Estimated by a model fitted to DFT

## Si-I, substitutional bismuth dopant adjacent to iron in an interstitial position
estimated hybrid DFT (HSE06) results
pairing energy for Bi(Si)^1+ + Fe(i)^1+ ⇌ (Bi(Si)-Fe(i))^2+ (> 0 is attractive): -0.37 eV

## zinc blende BN, silver atom occupying a boron lattice site adjacent to copper in an interstitial position
surrogate hybrid DFT (HSE06) results
remark: shallow levels aren't counted
charge-state transition level (1+/2+) referenced to the VBM: 0.16 eV

## monoclinic Ga2O3, manganese in an interstitial position adjacent to a native oxygen interstitial
ML-hybrid DFT (HSE06) results
remark: shallow levels aren't counted
charge-state transition level (2+/3+) referenced to the VBM: 1.23 eV

## zinc blende SiGe (space group F-43m), sulfur atom occupying a germanium lattice site adjacent to chromium in an interstitial position, chemically ordered alloy
ML-predicted hybrid DFT (HSE06) results
remark: shallow levels aren't counted
charge-state transition level (1+/2+) referenced to the VBM: 0.3 eV

## rutile TiO2 (space group P42/mnm), F on O's site next to Zr on Ti's site
ML-predicted hybrid DFT (HSE06) results
remark: shallow levels aren't counted
charge-state transition level (0/1+) referenced to the VBM: 3.1 eV

## cubic TiN (space group Fm-3m), nitrogen-vacancy-assisted migration of nitrogen-site copper, rock-salt
ML-estimated DFT (r2SCAN) results
migration barrier: 3.29 eV

## sinoite (Si2N2O), indium atom occupying a silicon lattice site adjacent to an indium atom occupying a silicon lattice site
estimated hybrid DFT (HSE06) results
pairing energy for In(Si)^0 + In(Si)^0 ⇌ (In(Si)-In(Si))^0 (> 0 is attractive): 0.41 eV

## cubic Cu2O (space group Pn-3m), interstitial tungsten (W(i)) diffusion, cuprite, +3 charge state
surrogate DFT (r2SCAN) results
migration barrier: 1.03 eV

## α-quartz SiO2 (space group P3221), magnesium atom occupying a silicon lattice site adjacent to carbon in an interstitial position
ML-predicted hybrid DFT (HSE06) results
remark: shallow levels aren't counted
charge-state transition level (1+/2+) under the CBM: 6.79 eV

## hexagonal GaN (space group P63mc), gallium-vacancy-assisted migration of gallium-site molybdenum, wurtzite, neutral
ML-estimated DFT (r2SCAN) results
migration barrier: 2.82 eV

## monoclinic ZrO2 (space group P21/c), F on O's site next to Li on Zr's site
ML-hybrid DFT (HSE06) results
remark: shallow levels aren't counted
charge-state transition level (2−/0) referenced to the VBM: 1.52 eV

## B1 MgO, titanium atom occupying a magnesium lattice site adjacent to an yttrium atom occupying a magnesium lattice site
ML-hybrid DFT (HSE06) results
pairing energy for neutral pair from neutral constituents (> 0 is attractive): 0.48 eV

## 2H-WSe2, lutetium atom occupying a tungsten lattice site adjacent to a niobium atom occupying a tungsten lattice site
ML-hybrid DFT (HSE06) results
pairing energy for Lu(W)^1+ + Nb(W)^1- + h⁺ ⇌ (Lu(W)-Nb(W))^1+ (> 0 is attractive): 0.62 eV

## tetragonal HfSiO4 (space group I41/amd), titanium atom occupying a hafnium lattice site adjacent to carbon in an interstitial position
ML-estimated hybrid DFT (HSE06) results
remark: shallow levels aren't counted
charge-state transition level (2−/1−) referenced to the VBM: 5.06 eV

## 4H-SiC (space group P63mc), indium atom occupying a silicon lattice site adjacent to a titanium atom occupying a silicon lattice site
ML-hybrid DFT (HSE06) results
pairing energy for In(Si)^0 + Ti(Si)^0 ⇌ (In(Si)-Ti(Si))^0 (> 0 is attractive): 0.04 eV

## NiSi (space group Pnma), Co migration by the vacancy mechanism, orthorhombic, on Si's site, paired with a vacancy of Si
estimated DFT (r2SCAN) results
migration barrier: 1.75 eV